Values estimated by a neural network for possibly hypothetical materials (not first-principles results):

ML-r2SCAN gives the (20-1) face of monoclinic HfSc2Rb2S6 (space group C2/m, no. 12) (from the bulk band edges) an ionization energy of 4.9 eV.

ML-r2SCAN with HSE06's shift gives amorphous Zr44Hf34Mo22 oxide (remark: a learned potential made the glass; this method failed a lab check) a predicted Tauc gap of 4.0 eV.